Estimates for ideal, clean interfaces

With ML-predicted r2SCAN+rVV10, we obtain for cubic hafnium oxide (110) with a tantalum triselenide (001) overlayer (remark: this method failed a lab check: work of separation) an ideal work of separation (W_sep) of 0.5 J/m^2.